Surrogate-model predictions

Compound, System, Theory, Remark, Result
3C-silicon carbide, vacant carbon site neighboring interstitial lithium, ML-estimated HSE, -, association energy (energy cost of separating the pair) for Va_{C}× + Liᵢ• + e⁻ -> (Va_{C}–Liᵢ)× 1.36 eV
cubic yttria, carbon at the oxygen position neighboring titanium at the yttrium position, ML-predicted HSE, shallow levels aren't counted, acceptor ionization energy (0/-) 3.55 eV